ML estimates for possibly hypothetical materials (not simulated directly)

ML-r2SCAN run on LaPdAu in Pnma finished: electron-phonon resistivity at 300 K = 38.2 uOhm cm
ML-HSE06 + SOC run on GaSb–In₀.₁₈₇₅Al₀.₁₂₅Ga₀.₆₈₇₅Sb heterointerface, strained to AlAs₀.₃₇₅Sb₀.₆₂₅ (001) (remark: this method failed a lab check) finished: hole barrier from the first layer into the second layer = -0.02 eV